Surrogate-model predictions

Compound  Symmetry  System  Functional  Binding energy (Mg_{Hf}²⁻ + Niᵢ²⁺ -> (Mg_{Hf}–Niᵢ)⁰, isolated defects minus complex) [eV]
monoclinic HfO2  P21/c  Mg on Hf's site next to interstitial Ni  ML-estimated HSE06 hybrid DFT  1.94